All values below are estimates from a machine-learned model of what the named method would give, not calculations or measurements. Some random noise has been added.

Our ML-estimated r2SCAN estimate of the segregation energy (dopant energy at the best interface site minus that inside the semiconductor) for the Pd interstitial at the junction of Ca5Ge3 (relaxed from COD 1525750) and Si(001) (remark: an idealized interface) is -1.2 eV.
If ML-estimated HSE06 is used for one Fe atom in an interstitial position directly beside a single Sc interstitial in SrTiO3, the resulting neutral-pair binding energy is about 0.7 eV.
The segregation energy obtained with ML-estimated r2SCAN for the Sb_Ge substitutional defect at the amorphous Sc0.9Si0.1O1.55/Ge(001) interface (remark: an idealized interface; a learned potential made the glass) is 0.0 eV.
Applied to zinc-blende CdTe containing Mg at a site normally held by Cd and the Sc interstitial as nearest neighbours, ML-estimated HSE06 gives the neutral-pair binding energy as 0.71 eV.
Property: binding energy of the added interstitial; system: the complex formed when a single Ru interstitial joins the dopant-decorated vacancy Mg4V in germanium (remark: all defects neutral); ML-estimated HSE06 value: 2.46 eV.
Note that the ML-estimated HSE06 incremental interstitial binding energy for the AlV cluster in germanium after capturing an interstitial Na atom (remark: all defects neutral) is 1.3 eV.
With exchange and correlation described by ML-estimated r2SCAN, the work of separation for an overlayer of TiN(001) on LiTaO3(11-20) (lithium niobate structure) with 1.4e15 atoms/cm² of Mn at the buried interface (remark: not checked against measurements) is 1.8 J/m².
Checked the ML-estimated r2SCAN+rVV10 relaxed work of separation (impurity left on the energetically preferred surface) for N-ended Ti3AlN(001) (antiperovskite structure) covered first with Cl at 0.19 monolayer coverage and then with Cr(110) (remark: this method has passed no lab check, and failed one on pairs that react) and got 1.8 J/m².
System: a single Cu vacancy with the Zn_Cu substitutional defect as its nearest neighbour in Cu2O (Pn-3m); functional: ML-estimated HSE06; neutral-pair binding energy (positive when the pair is more stable than its separate neutral parts): about 2.5 eV.
For the solute segregation energy (energy with the dopant at its preferred interface site less that with it in the semiconductor) of C at an interstitial site at the boundary between Si(111) and a film of Pd (remark: an idealized interface), ML-estimated r2SCAN yields -1.6 eV.
The ML-estimated HSE06 data give the cluster binding energy (isolated neutral vacancy and dopants minus the neutral cluster) for a vacancy decorated with one Al and two Ge on adjacent substitutional sites in silicon as 2.6 eV.
The value we adopt for the ML-estimated r2SCAN work of separation after relaxation of B-ended NbB2(0001) (aluminium diboride structure) covered first with H impurities at 1.0e15 cm⁻² and then with Au(001) (remark: not checked against measurements) is about 0.7 J/m2.
System: a pair of adjacent defects in ZnTe (F-43m) comprising the H_Te substitutional defect and the Fe interstitial; functional: ML-estimated HSE06; complex binding energy (sum of the two neutral formation energies minus that of the neutral pair): about 1.8 eV.
Turning to an interface between NbAl3 (D022) and Si(001) containing a single Co interstitial (remark: an idealized interface), the ML-estimated r2SCAN dopant segregation energy amounts to -1.7 eV.
For the work of separation (relaxed separated slabs minus the joined interface, per unit area, with the impurity on its preferred side) of Ag(001) in contact with Ta-ended CuAl2-type Ta2B(001) across an interface containing 9.0e14 O atoms per square centimetre (remark: not checked against measurements), ML-estimated r2SCAN yields 0.5 J/m².
The predicted segregation energy (minimum dopant energy over interface sites minus its energy within the semiconductor) for an interstitial O atom in the interfacial region of amorphous Y0.8Sr0.2O1.4/Si(001) (remark: an idealized interface; a learned potential made the glass), using ML-estimated r2SCAN, is about -0.9 eV.
What does ML-estimated r2SCAN give for the interface segregation energy of substitutional As at the interface of Ti on Si(001) (remark: an idealized interface)? -0.9 eV.
